{"formula": "tetragonal Y8P5S", "sg": "I-4", "xc": "ML-r2SCAN+rVV10", "plasma frequency [eV]": 2.01}
{"formula": "1L MoTe2 supported on Al(110)", "xc": "ML-r2SCAN+rVV10", "unrelaxed work of separation [J/m²]": 0.58}
{"formula": "CuHg2InS4", "sg": "I-42m", "xc": "an ML model of an optimally tuned hybrid with spin-orbit coupling", "predicted band gap [eV]": 0.68}
{"formula": "monoclinic Mn5Ge4O18", "sg": "C2/m", "xc": "ML-DFT-r2SCAN", "mean electron mass [m_e]": 3.1}
{"formula": "monoclinic Zn2MoO5", "sg": "P21/m", "xc": "ML-DFT-r2SCAN", "bulk modulus [GPa]": 65}
{"formula": "NaNbO3/CaZr0.75Ti0.25O3 on CaZrO3(001)", "xc": "an ML model of a dielectric-dependent hybrid+SOC", "remark": "this method failed a lab check", "electron barrier from the first layer into the second [eV]": 1.26}
{"formula": "monoclinic Mn6TiW2", "sg": "C2/m", "xc": "ML-DFT-r2SCAN", "plasma frequency [eV]": 2.38}
{"formula": "yttrium tellurium oxide glass (Te/(Y+Te) = 0.26)", "xc": "ML-DFT-r2SCAN", "remark": "a learned potential made the glass", "static dielectric constant": 17.9}